Zn (10-10) (P63/mmc) on a HfS3 (001) (P21/m) substrate by ML-r2SCAN+rVV10 with HSE06 band edges (remark: this method failed a lab check) => electron Schottky barrier 0.17 eV
YB6 (111) (Pm-3m) on a Ba3Nb2O8 (01-12) (R-3m) substrate by ML-r2SCAN+rVV10 with HSE06 band edges (remark: this method failed a lab check) => electron Schottky barrier 1.73 eV
P-6m2 TaN(10-11) on I4/mmm Ba2PbO4(112) by ML-r2SCAN+rVV10 with HSE06 band edges (remark: this method failed a lab check) => electron Schottky barrier -0.41 eV
ZrN (100) (Fm-3m) on a SrF2 (111) (Fm-3m) substrate by ML-r2SCAN+rVV10 with HSE06 band edges (remark: this method failed a lab check) => electron Schottky barrier 1.18 eV
TaP (001) (I41md) on an AlSb (110) (F-43m) substrate, coincidence cell 2 by ML-r2SCAN+rVV10 with HSE06 band edges (remark: this method failed a lab check) => electron Schottky barrier 1.05 eV
WN (0001) (P-6m2) on an InBr (010) (Cmcm) substrate by ML-r2SCAN+rVV10 with HSE06 band edges (remark: this method failed a lab check) => electron Schottky barrier 0.61 eV
Lu (0001) (P63/mmc) on a RbTmO2 (0001) (R-3m) substrate by ML-r2SCAN+rVV10 with HSE06 band edges (remark: this method failed a lab check; 4f levels left out) => electron Schottky barrier 4.47 eV
TiAl3 (101) (I4/mmm) on a CdAs2 (110) (I4122) substrate by ML-r2SCAN+rVV10 with HSE06 band edges (remark: this method failed a lab check) => electron Schottky barrier 0.12 eV
CoGe (110) (C2/m) on a KH (100) (Fm-3m) substrate by ML-r2SCAN+rVV10 with HSE06 band edges (remark: this method failed a lab check) => electron Schottky barrier 1.57 eV
Cmcm TiSi2(010) on Fm-3m K2Te(110) by ML-r2SCAN+rVV10 with HSE06 band edges (remark: this method failed a lab check) => electron Schottky barrier 0.69 eV
Pt (110) (Fm-3m) on a Ga3PO7 (11-20) (R3m) substrate by ML-r2SCAN+rVV10 with HSE06 band edges (remark: this method failed a lab check) => electron Schottky barrier 2.44 eV
MoSi2 (110) (I4/mmm) on an InSe (0001) (P-6m2) substrate by ML-r2SCAN+rVV10 with HSE06 band edges (remark: this method failed a lab check) => electron Schottky barrier -0.20 eV